Q: What does ML-HSE give for a substitutional fluorine impurity at the oxygen site (FO) in yttrium niobate (space group I41/a, No. 88) (remark: further charges may be stable)?
A: The E(+/0) - E_VBM is 4.2 eV.

Q: What does ML-r2SCAN+rVV10 give for a-Zn-Nb-O-N (cation ratio Zn:Nb = 87:13, N/(N+O) = 0.5) (remark: a learned potential made the glass)?
A: The density is 5.5 g/cm^3.

Task: estimate the ML-HSE result for ZnTcO3F3 (space group P21, No. 4).
Answer: predicted band gap 3.9 eV

Q: What does ML-r²SCAN give for a-P–Te–S (60 at.% P, 7 at.% Te and 33 at.% S) (remark: a learned potential made the glass)?
A: The static dielectric constant is 9.

Q: What does ML-r2SCAN+rVV10 give for ML HfSe2 supported on CoSi2 (110)?
A: The work of adhesion W_adh for rigid separation is 0.6 J m⁻².

Q: What does ML-r2SCAN+rVV10 give for a-Ge–As–Te (15 at.% Ge, 45 at.% As and 40 at.% Te) (remark: a learned potential made the glass)?
A: The density is 5.2 g/cm^3.

Task: estimate the ML-r²SCAN result for an amorphous SiO2–HfO2 dielectric stack incorporating a layer of La–Nb–O with cation fractions of 50% La and 50% Nb (remark: a learned potential made the glass; this method failed a lab check; the HfO2 is largely crystalline).
Answer: ΔV_th -0.37 V

Task: estimate the ML-r²SCAN result for a Lu3Si5 contact to 3C-SiC (001).
Answer: interfacial energy σ 1.7 J m⁻²

Task: estimate the ML-r2SCAN+rVV10 result for Au (001) on Ca-terminated CaZrO3 (010) (remark: this method failed a lab check).
Answer: work of separation 0.9 J m⁻²

Q: What does ML-HSE give for the nitrogen vacancy (VN) in gallium nitride (space group Fm-3m, No. 225) (remark: further charges may be stable)?
A: The E(0/−) - E_VBM is 2.2 eV.

Task: estimate the ML-r2SCAN+rVV10 result for ML SnSe2 supported on TaS2.
Answer: work of adhesion W_adh for rigid separation 0.3 J m⁻²

Q: What does ML-r²SCAN give for Na4Hf4GePbN5 (space group Amm2, No. 38)?
A: The predicted band gap is 0.0 eV.

Q: What does ML-r2SCAN+rVV10 with HSE06 band edges give for a film of cubic CaTe (100) on orthorhombic AlGaN2 (100) [wurtzite (11-20)]?
A: The valence band offset E_v(film) − E_v(substrate) is 1.8 eV.

Task: estimate the ML-r²SCAN result for an Y2Au contact to AlN (10-10).
Answer: interfacial energy σ 1.0 J m⁻²

Task: estimate the ML-r2SCAN with hybrid band edges result for the a-Lu2Ti2O7/4H-SiC heterojunction (remark: a learned potential made the glass; this method failed a lab check).
Answer: electron injection barrier -0.2 eV

Q: What does ML-HSE give for the barium vacancy (VBa) in barium tetraphosphate (space group P1, No. 1) (remark: further charges may be stable)?
A: The E(+/0) - E_VBM is 0.5 eV.